# Properties predicted by machine learning for known or invented materials (not first-principles results)

Q: What does ML-r2SCAN give for the largely disordered Ti$_{3}$Ru–a-HfSiO$_{4}$ interface, with 7 interfacial O atoms per nm² (remark: a learned potential made the glass; this method failed a lab check)?
A: The WF_eff is 4.1 eV.

Task: estimate the ML-r2SCAN result for crystalline IrTc on amorphous ZrO2 with 2 O/nm² between them (remark: a learned potential made the glass; this method failed a lab check).
Answer: WF_eff 4.7 eV

Q: What does ML-r2SCAN give for the Sc$_{3}$Ti–a-ZrO$_{2}$ interface, with 4.5 interfacial O atoms per nm² (remark: a learned potential made the glass; this method failed a lab check)?
A: The WF_eff is 3.5 eV.

Task: estimate the ML-r2SCAN result for the Hf$_{3}$Lu–a-ZrO$_{2}$ interface, with 7 interfacial O atoms per nm² (remark: a learned potential made the glass; this method failed a lab check).
Answer: WF_eff 3.5 eV